Machine-learning estimates, not calculations

[surrogate r²SCAN+rVV10] Pnma TiSi(001)/Fm-3m RbCl(110) stack (remark: this method failed a lab check: work of separation): work of separation = 0.7 J m⁻²
[surrogate r²SCAN+rVV10] R-3m Ge4As2Te7(0001)/Fm-3m TbN(100) stack: work of separation = 0.5 J m⁻²
[surrogate r²SCAN+rVV10] I-42m Cu2CdGeTe4(001)/I-42d CdSiAs2(101) stack: work of separation = 0.6 J m⁻²
[surrogate r²SCAN+rVV10] P63/mmc PtSn(10-10) on P-3m1 CaMg2N2(10-11) (remark: this method failed a lab check: work of separation): work of separation = 1.5 J m⁻²
[surrogate r²SCAN+rVV10] R-3m ScAlCO(01-12)/P42/mnm RuIn3(001) stack: work of separation = 1 J m⁻²
[surrogate r²SCAN+rVV10] Fm-3m La(110)/P63/mmc PtSn(10-11) stack: work of separation = 3.4 J m⁻²
[surrogate r²SCAN+rVV10] Pnnm CuSe2(010)/Cmcm CrB(111) stack: work of separation = 1.6 J m⁻²
[surrogate r²SCAN+rVV10] I4/mcm Ta5Ge3(110)/P4/nmm CuMnAs(100) stack: work of separation = 3.1 J m⁻²
[surrogate r²SCAN+rVV10] Im-3m W(100) on P63/mmc MoTe2(0001) (remark: this method failed a lab check: work of separation): work of separation = 1.8 J m⁻²
[surrogate r²SCAN+rVV10] Fm-3m Ca(111)/Cmcm LaRh(010) stack: work of separation = 1.1 J m⁻²
[surrogate r²SCAN+rVV10] Pm-3m TmTl(111)/Pnnm CuSe2(101) stack: work of separation = 3 J m⁻²
[surrogate r²SCAN+rVV10] I4/mmm WSi2(110)/P-3m1 CaZn2As2(10-11) stack (remark: this method failed a lab check: work of separation): work of separation = 1.5 J m⁻²
[surrogate r²SCAN+rVV10] P6/mmm TaB2(10-11)/P6/mmm SrPd5(11-21) stack: work of separation = 3 J m⁻²
[surrogate r²SCAN+rVV10] Cmcm TiSi2(001)/C2/c SnNb2O6(100) stack (remark: this method failed a lab check: work of separation): work of separation = 0.5 J m⁻²
[surrogate r²SCAN+rVV10] R-3m B13C2(0001)/Pnma SrCaGe(001) stack (remark: this method failed a lab check: work of separation): work of separation = 1.9 J m⁻²
[surrogate r²SCAN+rVV10] Pm-3m SrHg(111) on Pm-3m HfRu(100): work of separation = 2.5 J m⁻²
[surrogate r²SCAN+rVV10] Pm-3n V3Sb(100)/P2/c ZnWO4(010) stack (remark: this method failed a lab check: work of separation): work of separation = 1.9 J m⁻²
[surrogate r²SCAN+rVV10] Ag(001) on TaN(11−20) (ε-TaN structure) (remark: this method has passed no lab check, and failed one on pairs that react): work of separation = 1.3 J m⁻²
[surrogate r²SCAN+rVV10] P-3m1 SrZn2As2(0001)/I-42d SiO2(110) stack: work of separation = 1 J m⁻²
[surrogate r²SCAN+rVV10] C2/m NbAs2(20-1) on R-3m RbLuS2(0001) (remark: this method failed a lab check: work of separation): work of separation = 0.4 J m⁻²
[surrogate r²SCAN+rVV10] Fm-3m CoSi2(111)/P63/mmc PtSb(10-10) stack: work of separation = 1.8 J m⁻²
[surrogate r²SCAN+rVV10] F-43m BeTe(110)/Fm-3m Rb2TeCl6(110) stack: work of separation = 0.3 J m⁻²
[surrogate r²SCAN+rVV10] P63mc CdS(11-20)/R-3m SrZrN2(10-14) stack: work of separation = 0.8 J m⁻²
[surrogate r²SCAN+rVV10] P6/mmm NbAu2(10-11)/I4/mcm Hf2Ge(211) stack: work of separation = 3.6 J m⁻²
[surrogate r²SCAN+rVV10] Cmcm Pd3Te2(010)/P-4m2 Ga2AsP(100) [zincblende (110)] stack (remark: this method failed a lab check: work of separation): work of separation = 1 J m⁻²
[surrogate r²SCAN+rVV10] P6/mmm YGa2(0001)/P6/mmm AlB2(10-11) stack: work of separation = 2.5 J m⁻²
[surrogate r²SCAN+rVV10] Pd(111) on a TiSi2(111) (C49 structure) substrate (remark: this method has passed no lab check, and failed one on pairs that react): work of separation = 4.1 J m⁻²
[surrogate r²SCAN+rVV10] P63/mmc Ti3AlC2(0001)/P-3m1 Ta2C(0001) stack: work of separation = 5.4 J m⁻²
[surrogate r²SCAN+rVV10] Fm-3m Th(110)/P4mm BaTiO3(210) stack (remark: this method failed a lab check: work of separation): work of separation = 2.6 J m⁻²
[surrogate r²SCAN+rVV10] P42/nmc HfO2(001)/Pnma Sr3GeO(010) stack: work of separation = 1.5 J m⁻²
[surrogate r²SCAN+rVV10] Pm-3m ErMg(110)/P63/mmc Tc(0001) stack: work of separation = 3.4 J m⁻²
[surrogate r²SCAN+rVV10] P63/mmc BaAgSb(11-20) on R-3m KLaTe2(0001): work of separation = 0.5 J m⁻²